Machine-learning estimates, not calculations

crystal & theory & remark & work of separation (WoS) [J/m²] \\
\hline
P6/mmm TaB2(10-11) on I4/mcm CoSn2(100) & ML-r²SCAN+rVV10 & - & 1.4 \\
Pm-3m SmRh(100) on R-3m Pt3Te4(0001) & ML-r²SCAN+rVV10 & - & 2.1 \\
hexagonal AuSn(10-11)/hexagonal TiSe(10-10) interface & ML-r²SCAN+rVV10 & - & 0.9 \\
cubic ScAl3(100)/tetragonal LaOF(101) interface & ML-r²SCAN+rVV10 & this method failed a lab check: work of separation & 1 \\
Pm-3m LaPd3(111) on Fm-3m HfB12(111) & ML-r²SCAN+rVV10 & - & 3.4 \\
Pm-3m LiTl(100) on P6/mmm TiB2(10-12) & ML-r²SCAN+rVV10 & - & 2.2 \\
bcc W(110)/CrB-type TaB(001) interface & ML-r²SCAN+rVV10 & - & 5.5 \\
I4/mcm W5Si3(100) on P4/nmm LaOF(101) & ML-r²SCAN+rVV10 & this method failed a lab check: work of separation & 1.3 \\